A fitted model's guesses for known or invented materials (not calculations).

According to ML-r2SCAN meta-GGA, amorphous Si68Ti32 oxynitride with 5% N (remark: a learned potential made the glass) has a static dielectric constant of 6.85.
At the ML-r2SCAN meta-GGA level, Sc$_{2}$Sn$_{2}$O$_{7}$ (Fd-3m) shows a static permittivity of 30.8.
At the ML-r2SCAN meta-GGA level, SiO$_{2}$/HfO$_{2}$ (amorphous, oxide dipole layer with Pr/Li = 75/25) (remark: a learned potential made the glass; this method failed a lab check; the HfO2 is largely crystalline) shows a threshold shift of -0.718 V.
At the ML-r2SCAN+rVV10 level, Cs$_{3}$Re$_{3}$Br$_{4}$F$_{4}$ (Fm-3m) (at T = 300 K) shows an isotopically pure lattice thermal conductivity of 0.45 W/(m K).